Learned estimates of DFT results for materials that may not exist (not simulated directly)

## BaS2Zn [P3_121, no. 152], P replacing S
ML-r2SCAN with HSE06 band edges results
remark: further charges may be stable
(+1/0) defect level above the top of the valence band: 0.74 eV

## Al5Cr4N8Tl2 [R-3m, no. 166], (02-21) surface
ML-DFT (PBEsol) results
WF: 3.96 eV

## V2GaC(10-10) [P6_3/mmc]/AlGaAs2(001) [P-4m2] [zincblende (100)] interface
ML-r2SCAN+rVV10 with HSE06 band edges results
remark: this method failed a lab check
φBn: 1.02 eV

## As2Ge3N2O6 [Cmc2_1, no. 36], (110) surface, from the bulk band edges
ML-r2SCAN meta-GGA results
valence band maximum below the vacuum level: 6.68 eV

## Si0.03125Ge0.96875/AlP0.5625Sb0.4375 on GaAs(110)
ML-HSE06 + spin-orbit coupling results
remark: this method failed a lab check
ΔEv (Si0.03125Ge0.96875 relative to AlP0.5625Sb0.4375): 0.70 eV

## amorphous Zr0.59Nb0.41O1.6N0.4
ML-r2SCAN meta-GGA results
remark: a learned potential made the glass
low-frequency dielectric constant: 27.3

## amorphous Fe86Ag14 (at.%)
ML-r2SCAN+rVV10 results
remark: a learned potential made the glass
density (d): 7.95 g/cc

## Ba0.5Sr0.5Hf0.25Sn0.75O3/Ba0.5Pb0.5Hf0.5Ti0.5O3 heterojunction on a (001) SrZrO3 substrate
an ML model of a dielectric-dependent hybrid + spin-orbit coupling results
remark: this method failed a lab check
ΔEc (Ba0.5Pb0.5Hf0.5Ti0.5O3 relative to Ba0.5Sr0.5Hf0.25Sn0.75O3): -0.16 eV

## amorphous Al2O3–crystalline TaNbC2 interface, interfacial oxygen 4.5 nm⁻²
ML-r2SCAN meta-GGA results
remark: a learned potential made the glass
unrelaxed W_sep: 2.27 J m-2

## Zn3Cd3Te6SeS7 [Cm]
ML-r2SCAN and r2SCAN+rVV10 results
ε(0): 16.6

## BTi3 [Pnma, no. 62], (001) surface
ML-DFT (PBEsol) results
γ_surf: 2.50 J m-2

## Ba2CoO9Te3 [P-1, no. 2]
ML-r2SCAN+U results
valence-band hole effective mass: 16.4 m_0